According to ML-DFT-HSE06, K$_5$Hg$_6$Br$_{17}$Cl$_2$ [P4$_2$2$_1$2, #94] has an estimated band gap of 2.4 eV.
At the ML-r2SCAN+rVV10 with HSE06 band edges level, N on Ga's site in CdGaSbSe [R3m] (in the growth that favours it most) (remark: further charges may be stable) shows a formation energy with Fermi level in mid gap of 3.6 eV.
According to an ML model of a dielectric-dependent hybrid with spin–orbit coupling, the interface of CaSnO$_3$ with YInO$_3$, (001) orientation, at the in-plane lattice constant of CaGeS$_3$ (remark: this method failed a lab check) has an electron barrier from the first layer into the second of 0.7 eV.
At the ML-r2SCAN with HSE06 band edges level, Mo3Ge on O-terminated diamond(111) (remark: this method failed a lab check) shows an electron barrier of 3.6 eV.
According to ML-r2SCAN+rVV10, the (100) face of CdInPSe$_3$ [Pmn2$_1$, #31] has an ionization energy of 5.4 eV.
According to ML-DFT-r2SCAN, Ti3Ga2C2 [P-3m1] has a plasma frequency of 3.9 eV.
At the ML-DFT-r2SCAN level, intermetallic LaAu$_5$ [P6/mmm, #191] shows a phonon-limited resistivity at 300 K of 31 μΩ cm.
At the ML-DFT-r2SCAN level, the (2$\bar{1}$$\bar{1}$1) face of Sc$_6$N (scandium nitride) [P$\bar{3}$1m, #162] shows an adsorption energy of S by r2SCAN of -3.9 eV.
At the ML-r2SCAN+rVV10 with HSE06 band edges level, Mo (100) (Im$\bar{3}$m) on YbIn$_2$P$_2$ (0001) (P6$_3$/mmc) (remark: this method failed a lab check) shows an electron barrier of 0.7 eV.
At the ML-r2SCAN+rVV10 with HSE06 band edges level, RuS$_2$ (100) (Pa$\bar{3}$)/Si (110) (Fd$\bar{3}$m), fit 2 shows a valence offset (film less substrate) of -1.1 eV.
According to ML-r2SCAN+rVV10, C$_{30}$H$_{28}$F$_4$Au$_{12}$O$_6$ [C2/c, #15] has an estimated band gap of 1.8 eV.
According to ML-r2SCAN+rVV10, CsP4Se4S10 [P2/c] has a static permittivity of 7.
According to ML-r2SCAN+rVV10, single-layer ZrS$_2$/Ir (111) has a unrelaxed work of separation of 1.7 J/m².
At the ML-r2SCAN+rVV10 level, Pnnm Pd2B(110) on I-42m Cu2CdGeTe4(110) (remark: this method failed a lab check) shows a work of separation of 1.5 J/m².
According to ML-r2SCAN+rVV10 with HSE06 band edges, the $\mathrm{Mg_{i}}$ defect in intermetallic Ba$_2$CaBi$_2$ [Cmc2$_1$, #36] (in the growth regime where the defect forms most readily) (remark: further charges may be stable) has a formation energy with Fermi level in mid gap of 0.6 eV.
At the ML-DFT-r2SCAN level, the (001) face of La$_3$Nb$_3$N$_8$ (lanthanum niobium nitride) [P2$_1$/c, #14] shows a surface energy of 1.2 J/m2.